Within ML-DFT (r2SCAN), Zr4W2C3P3 (C2/c) is found to have a VLT (10 nm film) of 25.0 %.
Within ML-DFT (r2SCAN), Al12Zn2CuPt2 (I212121) is found to have a VLT (10 nm film) of 21.1 %.
Within ML-DFT (r2SCAN), Hf2ZrGe (Cmcm) is found to have a VLT (10 nm film) of 24.7 %.
Li3MgPt2 (Pmm2) was studied in ML-DFT (r2SCAN), where its VLT (10 nm film) equals 30.4 %.
Co4Ag (I4/m) was studied in ML-DFT (r2SCAN), where its VLT (10 nm film) equals 25.2 %.
Sc3Cu4Si4 (Immm) was studied in ML-DFT (r2SCAN), where its VLT (10 nm film) equals 22.1 %.
Within ML-DFT (r2SCAN), Y2ScNi2 (C2/m) is found to have a VLT (10 nm film) of 26.4 %.
Hf9NbW2C6N3 (Fmmm) was studied in ML-DFT (r2SCAN), where its VLT (10 nm film) equals 32.2 %.
La2Bi4Zr3Ga (P-4m2) was studied in ML-DFT (r2SCAN), where its VLT (10 nm film) equals 26.4 %.
Within ML-DFT (r2SCAN), Hf2Rh (I4/mmm) is found to have a VLT (10 nm film) of 20.4 %.
Within ML-DFT (r2SCAN), LaAuCuAs2 (I-4m2) is found to have a VLT (10 nm film) of 27.0 %.
ScY2Ge (Cm) was studied in ML-DFT (r2SCAN), where its VLT (10 nm film) equals 28.5 %.
Within ML-DFT (r2SCAN), La2CN (Cmcm) is found to have a VLT (10 nm film) of 51.1 %.
YB2Si2 (P4/mbm) was studied in ML-DFT (r2SCAN), where its VLT (10 nm film) equals 31.0 %.
Mg5IrAg4 (P4/mmm) was studied in ML-DFT (r2SCAN), where its VLT (10 nm film) equals 28.0 %.
Within ML-DFT (r2SCAN), Mn3Fe3Ni2Ge4Au4 (R3) is found to have a VLT (10 nm film) of 23.3 %.
Within ML-DFT (r2SCAN), Ta6Mo5Ga (Immm) is found to have a VLT (10 nm film) of 16.3 %.
Ru3Rh2 (P4/mmm) was studied in ML-DFT (r2SCAN), where its VLT (10 nm film) equals 7.22 %.
Within ML-DFT (r2SCAN), Sc4BiS2 (Cmcm) is found to have a VLT (10 nm film) of 39.0 %.
Within ML-DFT (r2SCAN), ZrSc5In4 (P4/mmm) is found to have a VLT (10 nm film) of 25.3 %.
Within ML-DFT (r2SCAN), La2Nb15Ag2 (R-3m) is found to have a VLT (10 nm film) of 17.8 %.
CsRe2O6 (C2/c) was studied in ML-DFT (r2SCAN), where its VLT (10 nm film) equals 86.8 %.
MgTa5Ga6 (Immm) was studied in ML-DFT (r2SCAN), where its VLT (10 nm film) equals 23.2 %.
Hf3Zn10In3Cu5Os3Pd12 (Pmmn) was studied in ML-DFT (r2SCAN), where its VLT (10 nm film) equals 23.6 %.
Within ML-DFT (r2SCAN), Mg5In2 (Ibam) is found to have a VLT (10 nm film) of 13.0 %.
U3Zr4P8 (R-3m) was studied in ML-DFT (r2SCAN), where its VLT (10 nm film) equals 34.2 %.
LuAuAl (P-62m) was studied in ML-DFT (r2SCAN), where its VLT (10 nm film) equals 24.6 %.
Within ML-DFT (r2SCAN), Mn4Nb15Cr8Co2Pt (P-4m2) is found to have a VLT (10 nm film) of 12.9 %.
Within ML-DFT (r2SCAN), Y8Hf3Ti2Cu12Ni3Se2 (F-43m) is found to have a VLT (10 nm film) of 32.0 %.
Within ML-r2SCAN+rVV10, Sn6TeSe6S (P21/m) is found to have a VLT (10 nm film) of 23.6 %.
Sr5Pd2Ir (I4/mcm) was studied in ML-DFT (r2SCAN), where its VLT (10 nm film) equals 34.4 %.
Sc2Ta2VW4N13 (P2/m) was studied in ML-DFT (r2SCAN), where its VLT (10 nm film) equals 44.6 %.